## Sr2CoBr6 (P-31m)
ML-r2SCAN+U+rVV10 results
estimated VBM–CBM gap: 3.03 eV

## P61 In2Se3(10-10) on Pnma GeSe(100)
ML-r2SCAN+rVV10 results
remark: this method failed a lab check
work per unit area to separate the interface into two free surfaces: 0.31 J m⁻²

## film of F-43m ZnSe(110) on P63/mmc SrIn2P2(0001)
ML-r2SCAN+rVV10 with HSE06 band edges results
valence band offset (ZnSe relative to SrIn2P2): -1.23 eV

## As59S20Se21 glass
ML-r2SCAN with HSE06's shift results
remark: a learned potential made the glass; this method failed a lab check
estimated Tauc band gap: 1.42 eV